Machine-learning estimates, not calculations

We ran ML-HSE06 on a complex of sulfur substituting for nitrogen and zirconium replacing a gallium atom in wurtzite GaN and found that its charge-neutral pair binding energy is -0.73 eV.
When an interstitial K atom and one As atom in place of a host Si atom on neighbouring sites in alpha-quartz SiO2 in P3221 is calculated with ML-estimated HSE06, the complex binding energy, As_Si(-1) + K_i(-1) → As_Si–K_i(-2) is 0.68 eV.
When substitutional Ge on the Al site adjacent to Y at a site normally held by Al in theta-Al2O3 is calculated with surrogate HSE06, the pair binding energy at total charge -1 is 0.29 eV.
When B on Si's site next to Sc on C's site in 4H-SiC is calculated with ML-predicted HSE06, the binding energy (Fermi level at mid-gap) is 1.85 eV.
We ran ML-predicted HSE06 on Cu on Hf's site next to a vacancy of O in monoclinic HfO2 and found that its binding energy of the complex formed via Cu_Hf(-2) + v_O(+2) → Cu_Hf–v_O(0) is 2.25 eV.
When Si on Zr's site next to interstitial Cl in baddeleyite (ZrO2) is calculated with ML-HSE06, the neutral binding energy is 1.08 eV.
When Se on O's site next to W on In's site in bixbyite In2O3 in Ia-3 is calculated with ML-estimated HSE06, the binding energy (positive if they attract) (Se_O(0) + W_In(+3) + e⁻ → Se_O–W_In(+2)) is 0.16 eV.
When Br at a site normally held by N with Ca at a site normally held by B as its nearest neighbour in h-BN in P63/mmc is calculated with estimated HSE06, the binding energy for Br_N(0) + Ca_B(-1) → Br_N–Ca_B(-1) is 1.23 eV.
We ran ML-HSE06 on a nearest-neighbor pair of interstitial manganese and interstitial lithium in c-Si and found that its stabilization energy of the pair in Li_i(+1) + Mn_i(+1) → Li_i–Mn_i(+2) is -0.04 eV.